As0.61Se0.39 glass by ML-r²SCAN with HSE06's shift (remark: a learned potential made the glass; this method failed a lab check) → predicted Tauc gap 1.3 eV
Bi0.2In0.14Sb0.46S0.2 glass by ML-r²SCAN with HSE06's shift (remark: a learned potential made the glass; this method failed a lab check) → predicted Tauc gap 0.3 eV
amorphous Ta76Al17Ba7 oxide by ML-r²SCAN with HSE06's shift (remark: a learned potential made the glass; this method failed a lab check) → predicted Tauc gap 4.8 eV
SiAlOxNy glass (Si:Al = 92:8, O:N = 34:66) by ML-r²SCAN with HSE06's shift (remark: a learned potential made the glass; this method failed a lab check) → predicted Tauc gap 4.9 eV
Zn0.46Sn0.23Si0.19W0.12O1.66 glass by ML-r²SCAN with HSE06's shift (remark: a learned potential made the glass; this method failed a lab check) → predicted Tauc gap 3.7 eV
Si0.96Ba0.04O1.96 glass by ML-r²SCAN with HSE06's shift (remark: a learned potential made the glass; this method failed a lab check) → predicted Tauc gap 7.4 eV
Al0.61Hf0.3La0.09O1.65 glass by ML-r²SCAN with HSE06's shift (remark: a learned potential made the glass; this method failed a lab check) → predicted Tauc gap 5.9 eV
Ta0.58Te0.15S0.27 glass by ML-r²SCAN with HSE06's shift (remark: a learned potential made the glass; this method failed a lab check) → predicted Tauc gap 2.4 eV
melt-quenched amorphous Hf-Y-O (cation ratio Hf:Y = 63:37) by ML-r²SCAN with HSE06's shift (remark: a learned potential made the glass; this method failed a lab check) → predicted Tauc gap 5.5 eV
SiYBOxNy glass (Si:Y:B = 55:28:17, O:N = 52:48) by ML-r²SCAN with HSE06's shift (remark: a learned potential made the glass; this method failed a lab check) → predicted Tauc gap 4.6 eV
Zr0.59Ti0.3Si0.11O2 glass by ML-r²SCAN with HSE06's shift (remark: a learned potential made the glass; this method failed a lab check) → predicted Tauc gap 4.4 eV
amorphous Hf67Ge17Nb16 oxide by ML-r²SCAN with HSE06's shift (remark: a learned potential made the glass; this method failed a lab check) → predicted Tauc gap 4.5 eV
amorphous Al41B32Si27 oxide by ML-r²SCAN with HSE06's shift (remark: a learned potential made the glass; this method failed a lab check) → predicted Tauc gap 6.8 eV
Si0.79Lu0.21O1.895 glass by ML-r²SCAN with HSE06's shift (remark: a learned potential made the glass; this method failed a lab check) → predicted Tauc gap 6.6 eV
amorphous Ge30As37Te33 by ML-r²SCAN with HSE06's shift (remark: a learned potential made the glass; this method failed a lab check) → predicted Tauc gap 0.5 eV
amorphous Sn51Al47In2 oxide by ML-r²SCAN with HSE06's shift (remark: a learned potential made the glass; this method failed a lab check) → predicted Tauc gap 3.0 eV